Machine-learning estimates, not calculations

{"compound": "GaN", "system": "Ni_i-Ga_i", "method": "ML-estimated hybrid DFT (HSE06)", "pair binding energy (energy released on pairing) for (Ga_i–Ni_i)[0] formed from Ga_i[+] + Ni_i[0] + e⁻ [eV]": 0.76}
{"compound": "CSi", "space_group": "F-43m, No. 216", "system": "migration of the O_C–V_C pair, 3C, charge state 0", "method": "surrogate hybrid DFT (HSE06)", "migration barrier [eV]": 3.98}
{"compound": "monoclinic HfO2", "system": "N_i-Li_Hf", "method": "ML-estimated hybrid DFT (HSE06)", "remark": "shallow levels aren't counted", "trap level Et − Ev (2-/4-) [eV]": 3.72}
{"compound": "HfZrO4", "space_group": "Pc", "system": "Y on Zr's site next to interstitial K, an ordered alloy", "method": "ML-hybrid DFT (HSE06)", "pair binding energy (energy released on pairing) for neutral defects [eV]": 5.05}